crystal; method; remark; unrelaxed work of separation [J/m²]
HfO₂ with a Zr₃Al metal gate; ML-DFT (r2SCAN); a learned potential made the glass; 3.33
ZrO₂ with a crystalline Al₃W metal gate, interfacial oxygen 4.5 nm⁻²; ML-DFT (r2SCAN); a learned potential made the glass; 2.84
SiO₂ with a crystalline HfTaN₂ metal gate; ML-DFT (r2SCAN); a learned potential made the glass; 0.62
ZrO₂ with a crystalline Ga₃Ir metal gate; ML-DFT (r2SCAN); a learned potential made the glass; 1.10
Al₂O₃ with a crystalline Re₃Zn metal gate; ML-DFT (r2SCAN); a learned potential made the glass; 1.61
Al₂O₃ with a largely disordered PbPd metal gate, interfacial oxygen 2 nm⁻²; ML-DFT (r2SCAN); a learned potential made the glass; 1.50
Ti3Pt on amorphous HfSiO4 with 4.5 O/nm² between them; ML-DFT (r2SCAN); a learned potential made the glass; 2.51
ZrO₂ with a crystalline Ba₃Lu metal gate; ML-DFT (r2SCAN); a learned potential made the glass; 3.52